Surrogate-model predictions

| Crystal | Functional | Remark | Ideal work of separation [J/m^2] |
|---|---|---|---|
| FeNi3(100) [Pm-3m]/Al2O3(01-12) [R-3c] stack | ML-predicted r²SCAN+rVV10 | this method failed a lab check: work of separation | 2 |
| NaCl(100) [Fm-3m]/In2S3(001) [I4_1/amd] stack | ML-predicted r²SCAN+rVV10 | - | 0.5 |
| Fm-3m ZrO2(110) on Fm-3m Cs2GeF6(110) | ML-predicted r²SCAN+rVV10 | - | 0.6 |
| MgPd(100) [Pm-3m]/Mg(10-11) [P6_3/mmc] stack | ML-predicted r²SCAN+rVV10 | - | 3.3 |